Rough figures, taken from calculations and perturbed at random

wurtzite AlN, complex formed by a sulfur-for-nitrogen substitution and a hafnium-for-aluminum substitution (S_{N}–Hf_{Al}) | approximate HSE06 | transition level above valence band (+2/+1): 4.08 eV
wurtzite GaN, complex formed by a phosphorus-for-nitrogen substitution and a beryllium-for-gallium substitution (P_{N}–Be_{Ga}) | approximate HSE06 (remark: Be_Ga–P_N can rearrange into a lower defect) | binding energy (positive if they attract) (Be_Ga(0) + P_N(0) → Be_Ga–P_N(0)): 0.85 eV